Machine-learning estimates, not calculations

zircon-type ZrSiO4, Si-on-O substitution next to Ge at a site normally held by Zr; ML-predicted HSE06; neutral binding energy: 2.23 eV
monoclinic ZrO2 (P21/c), La on Zr's site next to interstitial Li; surrogate HSE06; binding energy in the neutral charge state: 4.67 eV
monoclinic HfO2, Se_O-C_i pair; surrogate HSE06; binding energy of the complex formed via Se_O(+4) + C_i(+4) → Se_O–C_i(+8): -2.41 eV
beta-Ga2O3, molybdenum at a gallium site paired with a Ga_i interstitial; surrogate HSE06; binding energy (positive if they attract) (Mo_Ga(0) + Ga_i(+3) → Mo_Ga–Ga_i(+3)): 0.61 eV
wurtzite AlN (P63mc), nearest-neighbour configuration of one Si atom in place of a host Al atom and N on the Al sublattice; surrogate HSE06; fixed-charge binding energy (q = +2): -0.08 eV
2H-MoS2 (P63/mmc), P_S-Sc_Mo pair; ML-HSE06; binding energy for P_S(-1) + Sc_Mo(-2) → P_S–Sc_Mo(-3): -0.98 eV
4H-SiC, Sb on C's site next to Si on C's site; surrogate HSE06; defect-pair binding energy for Sb_C(+1) + Si_C(+1) → Sb_C–Si_C(+2): -0.03 eV
CuAu-I ordered InGaAs2, Ca_Ga-N_As pair, an ordered alloy; ML-estimated HSE06; binding energy for E_F pinned at mid-gap: 0.83 eV
alpha-quartz GeO2 (P3121), La on Ge's site next to Nb on Ge's site; ML-estimated HSE06; complex binding energy, La_Ge(+1) + Nb_Ge(+1) → La_Ge–Nb_Ge(+2): 0.28 eV
beta-Si₃N₄, silicon vacancy paired with vanadium at an interstitial site; ML-hybrid DFT (HSE06); complex binding energy for (V_Si–vanadiumᵢ)²⁺ from V_Si⁰ + vanadiumᵢ²⁺ (positive means attraction): 3.54 eV
θ-Al2O3 (C2/m), nearest-neighbor pair of a H interstitial and C substituting for O; estimated HSE06; energy gain upon C_O(0) + H_i(+1) → C_O–H_i(+1): 0.75 eV
zinc-blende GaAs, Be_Ga-H_i pair; ML-predicted HSE06; binding energy (positive if they attract) (Fermi level at mid-gap): 0.74 eV
hafnon (HfSiO4), C_O-V_Hf pair; surrogate HSE06; neutral complex dissociation energy: 8.93 eV
zinc-blende SiGe (F-43m), O interstitial beside a Mn interstitial, an ordered alloy; ML-estimated HSE06; binding energy in the neutral charge state: 0.48 eV
bixbyite In2O3, Cr at an interstitial site paired with a single Zr atom replacing In at nearest-neighbour distance; ML-estimated HSE06; binding energy of the neutral pair: 0.13 eV
rhombohedral LaAlO3 (R-3c), complex of substitutional Mg on the Al sublattice and Sb replacing an Al atom; surrogate HSE06; binding energy (positive if they attract) (Mg_Al(0) + Sb_Al(+2) → Mg_Al–Sb_Al(+2)): 0.17 eV
CaF2 (Fm-3m), nearest-neighbour pair of a single O atom replacing F and Si at a site normally held by Ca; surrogate HSE06; reaction energy gain for O_F(-1) + Si_Ca(0) → O_F–Si_Ca(-1): 0.95 eV
zinc-blende InP, complex of Ga substituting for P and Mg at a site normally held by In at nearest-neighbour separation; ML-HSE06; binding energy of the pair in charge state 0: 0.68 eV
diamond, Cr on the C sublattice and an extra H atom between lattice sites side by side; estimated HSE06; binding energy of the pair in charge state +2: 0.59 eV
wurtzite GaN, P on N's site next to Sn on Ga's site; ML-HSE06; binding energy (positive if they attract) (Fermi level at the conduction band's bottom): -0.06 eV
α-quartz SiO2, interstitial Cr next to interstitial O; surrogate HSE06; neutral-state association energy: 4.2 eV
HfZrO4 (Pc), La occupying one Zr site with substitutional Na on the Hf site as its nearest neighbour, an ordered alloy; estimated HSE06; defect-pair binding energy for La_Zr(-1) + Na_Hf(-1) → La_Zr–Na_Hf(-2): 0.36 eV
zinc-blende ZnSe (F-43m), first-neighbour pair formed by Te on the Se sublattice and substitutional Zr on the Zn site; estimated HSE06; binding energy of the complex formed via Te_Se(0) + Zr_Zn(0) → Te_Se–Zr_Zn(0): 0.29 eV
silicon, nearest-neighbor pair of S substituting for Si and a B atom occupying a Si site; ML-HSE06; binding energy of the neutral pair: 1.4 eV
zinc-blende GaP, O_P-Re_Ga pair; ML-predicted HSE06; binding energy (attraction positive) for O_P(-1) + Re_Ga(-1) → O_P–Re_Ga(-2): 0.58 eV
wurtzite BeO (P63mc), single Co interstitial paired with one Si atom in place of a host Be atom at nearest-neighbour distance; estimated HSE06; association energy for Si_Be(+2) + Co_i(+1) → Si_Be–Co_i(+3): -1.58 eV
tetragonal rutile SnO2, nearest-neighbor pair of the O vacancy and W at a Sn site; ML-estimated HSE06; pair binding energy (W_Sn(+1) + v_O(+2) → W_Sn–v_O(+3)): -0.5 eV
hexagonal BN, Si in place of one B atom next to Sn substituting for B; ML-predicted HSE06; binding energy (Fermi level at the conduction band's bottom): 0.47 eV
bixbyite Sc2O3, K replacing a Sc atom paired with an extra, interstitial Ni atom; ML-estimated HSE06; binding energy of the complex formed via K_Sc(-2) + Ni_i(+2) → K_Sc–Ni_i(0): 1.59 eV
wurtzite ZnO (P63mc), nearest-neighbour pair of Li at a site normally held by Zn and the C interstitial; surrogate HSE06; energy lowering upon pairing, Li_Zn(-1) + C_i(0) → Li_Zn–C_i(-1): 0.55 eV
fluorite CeO2, phosphorus replacing a cerium atom beside beryllium at a cerium site; ML-HSE06; complex binding energy, Be_Ce(-2) + P_Ce(-1) → Be_Ce–P_Ce(-3): 0.56 eV
crystalline InGaZnO4, with Ga and Zn ordered in rows, Ge on In's site next to interstitial Co; surrogate HSE06; binding energy when E_F lies at the conduction band's bottom: -0.24 eV